Estimated by a model fitted to DFT

cubic In2O3, Ni_i-C_i associate
functional: surrogate HSE06 hybrid DFT
remark: shallow levels aren't counted
(+4/+2) charge transition level above the VBM: 1.5 eV

GaN, V_N-Cu_Ga associate
functional: surrogate HSE06 hybrid DFT
remark: shallow levels aren't counted
(+2/+1) charge transition level below the CBM: 2.97 eV

β-Si3N4, Zr_Si-Al_Si associate
functional: ML-HSE06 hybrid DFT
remark: shallow levels aren't counted
(-2/-3) charge transition level above the VBM: 5.49 eV

3C-SiC, H_Si-B_Si associate
functional: ML-estimated HSE06 hybrid DFT
pair binding energy (positive = bound) for neutral pair from neutral constituents: 1.03 eV

CuAu-I ordered In0.5Ga0.5As (P-4m2, tetragonal), H_i-Te_As associate, an ordered alloy
functional: surrogate HSE06 hybrid DFT
pair binding energy (positive = bound) for n-type limit, EF = Ec: -0.19 eV

ferroelectric orthorhombic HfO2, Na_i-Fe_Hf associate
functional: ML-predicted HSE06 hybrid DFT
remark: shallow levels aren't counted
acceptor ionization energy (0/-1): 3.07 eV

monoclinic ordered Hf0.5Zr0.5O2 (Pc, monoclinic), Si_Hf-Ca_Zr associate, an ordered alloy
functional: surrogate HSE06 hybrid DFT
remark: shallow levels aren't counted
(-2/-4) charge transition level below the CBM: 0.23 eV

wurtzite ZnO (P63mc), Ge on Zn's site next to In on Zn's site
functional: ML-HSE06 hybrid DFT
pair binding energy (positive = bound) for Ge_Zn^0 + In_Zn^+1 → (Ge_Zn–In_Zn)^+1: 0.07 eV